Values estimated by a neural network for possibly hypothetical materials

ML-r2SCAN+rVV10 with HSE06 band edges predicts that NbO$_2$(100) on top of HfS$_2$(0001) has a valence band discontinuity ΔE$_v$ (positive if higher in NbO$_2$) of 0.70 eV.
ML-HSEsol gives Rb$_2$NaGaAs$_2$ (space group Ibam) a predicted E$_{gap}$ of 1.56 eV.
ML-r2SCAN+rVV10 with HSE06 band edges gives orthorhombic CaSnO$_3$(001) on top of Pb$_2$ZrTiO$_6$(110) [perovskite (100)] a valence band discontinuity ΔE$_v$ (positive if higher in CaSnO$_3$) of -1.28 eV.
ML-r2SCAN+rVV10 with HSE06 band edges gives Pm-3m TbZn(111) on P63/m Si3N4(10-10) (remark: this method failed a lab check; 4f levels left out) an electron barrier height of 3.19 eV.